A fitted model's guesses for real and hypothetical materials (not calculations):

Formula  Symmetry  System  Theory  Unrelaxed formation energy [eV]
Ge7H8O2Mo  P21/c  neutral H vacancy, H-rich  ML-r2SCAN+rVV10  1.22
CoCr3  Fm-3m, cubic  neutral vacancy on the Co sublattice, at the Co-rich extreme  ML-r2SCAN  2.18
Fe9LaMg2  P4/mmm, tetragonal  neutral vacancy on the La sublattice, at the La-rich extreme  ML-r2SCAN  2.76
Al2CuRbS4  I-42m, tetragonal  neutral vacancy on the Al sublattice, at the Al-rich extreme  ML-r2SCAN  5.6
Mg12Pt5Ti3Zn15  P4/mmm, tetragonal  neutral vacancy on the Ti sublattice, at the Ti-rich extreme  ML-r2SCAN  2.09
Cu2Sr4Zn3  C2/m, monoclinic  neutral vacancy on the Sr sublattice, at the Sr-rich extreme  ML-r2SCAN  1.75
Ba2Cu2O2S2Zn  I4/mmm, tetragonal  neutral vacancy on the Ba sublattice, at the Ba-rich extreme  ML-r2SCAN  6.2
BeSr2MgSi2O8  P-3m1  neutral Be vacancy, Be-rich  ML-r2SCAN  9.9
FeN  P-6m2  neutral N vacancy, N-rich  ML-r2SCAN  1.18
BaIn4Zn  Cmcm, orthorhombic  neutral vacancy on the In sublattice, at the In-rich extreme  ML-r2SCAN  0.67
Mn2O6Sm  P-3m1, trigonal  neutral vacancy on the Mn sublattice, at the Mn-rich extreme  ML-r2SCAN  11.2
FeRh10Si3  Fm-3m  neutral Si vacancy, Si-rich  ML-r2SCAN  4.01
Al2In2TeSe7  P61  neutral Se vacancy, Se-rich  ML-r2SCAN+rVV10  2.61
Ba3CaRu2S9  P-3m1, trigonal  neutral vacancy on the S sublattice, at the S-rich extreme  ML-r2SCAN  1.43
Tm2Pt  Pnma  neutral Pt vacancy, Pt-rich  ML-r2SCAN  4.16
In3GaMo6O24  P21  neutral In vacancy, In-rich  ML-r2SCAN  11.5
Ag5Au7  C2/m, monoclinic  neutral vacancy on the Au sublattice, at the Au-rich extreme  ML-r2SCAN  0.72
Ge4HgLi6RbS12  R3, rhombohedral  neutral vacancy on the Rb sublattice, at the Rb-rich extreme  ML-r2SCAN+rVV10  4.32
Mn2S  Pnnm, orthorhombic  neutral vacancy on the S sublattice, at the S-rich extreme  ML-r2SCAN  3.15
Ti2ReSi3  Pmmn  neutral Si vacancy, Si-rich  ML-r2SCAN  2.14
AuCeSi  P-6m2, hexagonal  neutral vacancy on the Au sublattice, at the Au-rich extreme  ML-r2SCAN  2.20
Ga3InP4  P-43m, cubic  neutral vacancy on the Ga sublattice, at the Ga-rich extreme  ML-r2SCAN+rVV10  4.96
Ni8GeSn7  P-1  neutral Ge vacancy, Ge-rich  ML-r2SCAN  2.34
Te3TiZn  R3c, rhombohedral  neutral vacancy on the Zn sublattice, at the Zn-rich extreme  ML-r2SCAN  1.51
GeIn4Mn3O15Rb8S5  Cm, monoclinic  neutral vacancy on the Rb sublattice, at the Rb-rich extreme  ML-r2SCAN+U  3.69
Ag3RhSc4  P4/mmm, tetragonal  neutral vacancy on the Ag sublattice, at the Ag-rich extreme  ML-r2SCAN  1.26
B6Nb5  Cmmm, orthorhombic  neutral vacancy on the Nb sublattice, at the Nb-rich extreme  ML-r2SCAN  3.74
HoMgN2  Amm2, orthorhombic  neutral vacancy on the Mg sublattice, at the Mg-rich extreme  ML-r2SCAN  4.53
Zn4Te3Se  P-43m  neutral Se vacancy, Se-rich  ML-r2SCAN+rVV10  4.69
BaCuF4  I4/mcm  neutral Ba vacancy, Ba-rich  ML-r2SCAN  13.5
Cu2GeMgO4  Pc, monoclinic  neutral vacancy on the O sublattice, at the O-rich extreme  ML-r2SCAN  4.31
Ba3Nb4O20SrTe2  P6322, hexagonal  neutral vacancy on the Nb sublattice, at the Nb-rich extreme  ML-r2SCAN  18.9